# Predictions of a model fitted to DFT for possibly hypothetical materials

Task: estimate the ML-DFT (r2SCAN) result for HfVGaN [P-3m1].
Answer: E_f -1.04 eV atom⁻¹